Estimates from a network trained on simulations (not first-principles results):

We ran ML-r2SCAN on Mn in dilute solid solution in elemental silver and found that its heat of solution from its element is 0.2 eV.